# Predictions of a model fitted to DFT for possibly hypothetical materials (not calculations)

We ran ML-r2SCAN with HSE06's shift on non-crystalline Ga-Ge-In-O (cation ratio Ga:Ge:In = 76:16:8) (remark: a learned potential made the glass; this method failed a lab check) and found that its estimated Tauc gap is 3.3 eV.
When Br substituting for Te in CsNaTe (P4/nmm, No. 129) is calculated with ML-r2SCAN+rVV10 with HSE06 band edges (remark: further charges may be stable), the transition level above valence band (+1/0) is 2.8 eV.
When NaNb2O4(PO4) (P212121, No. 19) is calculated with ML-r2SCAN and HSE06, the static permittivity is 25.
We ran ML-r2SCAN+rVV10 on amorphous Sb39Ga6Te55 (remark: a learned potential made the glass) and found that its Young's modulus is 21 GPa.
We ran ML-r2SCAN on a (011)-oriented surface of La2Ir5Zn5 (Pmmm, No. 47) and found that its surface energy is 1.6 J/m².
We ran ML-r2SCAN with HSE06 band edges on Ti substituting for Nb in Sr2GaNbO6 (I4/m, No. 87) (remark: further charges may be stable) and found that its transition level above valence band (0/-1) is 0.9 eV.
We ran ML-r2SCAN+rVV10 with HSE06 band edges on Im-3m Ta(111) on Pnma SrH2(001) (remark: this method failed a lab check) and found that its electron barrier is 0.7 eV.
We ran an ML model of a dielectric-dependent hybrid + SOC on the La0.5Y0.5Al0.5Sc0.5O3–KNb0.5Ta0.5O3 heterointerface, coherently strained to (001)-oriented YScO3 (remark: this method failed a lab check) and found that its electron barrier from the first layer into the second is -3.2 eV.